Properties predicted by machine learning for known or invented materials (not first-principles results)

formula	symmetry	method	remark	estimated energy band gap [eV]
monoclinic CH₃N₅OZn	P2, #3	ML-DD-r2SCANH with spin-orbit coupling	-	7.32
tetragonal Cs₃Eu₂F₁₇Sn₄	P4₁2₁2, #92	ML-HSE	-	1.67
Hf3Zr9Sn4Ge2C6	P3m1	ML-HSE	-	0.00
triclinic C₈H₂₀N₂O₂S	P1̄, #2	ML-HSE	-	5.82
monoclinic Mg₂O₃Zn	Cc, #9	ML-HSE	-	4.17
monoclinic O₁₁Sc₂Si₄	P2/c, #13	ML-HSE	-	6.64
hexagonal Al₆Ni₉S₂Se₁₂	P6̄m2, #187	ML-HSE	-	0.46
hexagonal BaCdOS	P6₃mc, #186	ML-HSE	-	3.09
monoclinic ordered SrIn₀.₅Al₁.₅S₄	Pm, #6	ML-HSE	-	3.32
NaCl-type gadolinium(III) nitride	-	ML-HSE	-	0.58
orthorhombic Br₂Cl₃H₁₀K₂Na₃	Pmmn, #59	ML-HSE	-	6.48
monoclinic MoO₅Sr₂	C2/m, #12	ML-HSE	-	3.73
hexagonal Ho₈Ir₉S₃Y₄	P6₃mc, #186	ML-HSE	4f levels left out	0.00
Fe2Co3Au3N8	P63/mcm	ML-HSE	-	0.30
C4H7GaO8	Ibam	ML-HSE	-	6.54
rhombohedral IrSe₃Zr	R3m, #160	ML-HSE	-	0.00